Properties predicted by machine learning for materials that may not exist.

* Sb (0001)/ScAlN2 (010) [wurtzite (10-10)] stack: ML-r2SCAN+rVV10 shortest nearest-neighbour distance across the interface 2.17 Å
* CrB (010)/Mg3Nb6O11 (01-12) stack: ML-r2SCAN+rVV10 shortest nearest-neighbour distance across the interface 1.87 Å
* P6/mmm SrAg5(0001) on P63mc CdS(10-10): ML-r2SCAN+rVV10 shortest nearest-neighbour distance across the interface 2.63 Å
* MgAl2O4 (100)/Cu2ZnGeS4 (001) stack: ML-r2SCAN+rVV10 shortest nearest-neighbour distance across the interface 1.95 Å
* LaBi (100)/BAs (111)A stack, fit 2: ML-r2SCAN+rVV10 shortest nearest-neighbour distance across the interface 2.53 Å
* R-3m RbLaSe2(10-11) on I41/a CaMoO4(101), fit 2: ML-r2SCAN+rVV10 shortest nearest-neighbour distance across the interface 2.48 Å
* InP (111)B/BP (110) stack: ML-r2SCAN+rVV10 shortest nearest-neighbour distance across the interface 1.99 Å
* TiO2 (101) [P42/mnm]/As (0001) stack: ML-r2SCAN+rVV10 shortest nearest-neighbour distance across the interface 2.85 Å
* MgPd (110)/Ru (0001) stack, fit 4: ML-r2SCAN+rVV10 shortest nearest-neighbour distance across the interface 2.60 Å
* Se (10-10)/KI (100) stack: ML-r2SCAN+rVV10 shortest nearest-neighbour distance across the interface 3.40 Å
* NbAs (001)/KBiS2 (10-14) stack: ML-r2SCAN+rVV10 shortest nearest-neighbour distance across the interface 2.42 Å
* LaOBr (001)/Ba3P4 (110) stack: ML-r2SCAN+rVV10 shortest nearest-neighbour distance across the interface 3.21 Å
* I41/amd Sn(110) on P63mc MoC(11-20): ML-r2SCAN+rVV10 shortest nearest-neighbour distance across the interface 2.27 Å
* V2AlC (10-10)/AlInP2 (001) [zincblende (100)] stack, fit 3: ML-r2SCAN+rVV10 shortest nearest-neighbour distance across the interface 2.35 Å
* SrMg2Sb2 (0001)/RbLaO2 (0001) stack: ML-r2SCAN+rVV10 shortest nearest-neighbour distance across the interface 3.76 Å
* Y3Ge5 (001)/HfS3 (001) stack: ML-r2SCAN+rVV10 shortest nearest-neighbour distance across the interface 2.54 Å
* Rh (111)/TiSi2 (010) [Fddd] stack, fit 4: ML-r2SCAN+rVV10 shortest nearest-neighbour distance across the interface 2.27 Å
* Ti2AlN (0001)/GeSb2Te4 (0001) stack: ML-r2SCAN+rVV10 shortest nearest-neighbour distance across the interface 2.65 Å
* Bi2GeO5 (100)/Cs2PbCl6 (110) stack: ML-r2SCAN+rVV10 shortest nearest-neighbour distance across the interface 2.80 Å
* NbAu2 (11-20)/Cu3NbS4 (110) stack: ML-r2SCAN+rVV10 shortest nearest-neighbour distance across the interface 2.40 Å
* C2/c Ta2O5(100) on R-3m RbHoS2(0001): ML-r2SCAN+rVV10 shortest nearest-neighbour distance across the interface 2.98 Å
* Pmn21 Cu2MgSiS4(010) on F-43m InP(110): ML-r2SCAN+rVV10 shortest nearest-neighbour distance across the interface 2.28 Å
* Ti2N (110)/SrSn2As2 (0001) stack: ML-r2SCAN+rVV10 shortest nearest-neighbour distance across the interface 2.66 Å
* Fm-3m PbS(100) on I41/a BaWO4(112), fit 3: ML-r2SCAN+rVV10 shortest nearest-neighbour distance across the interface 2.57 Å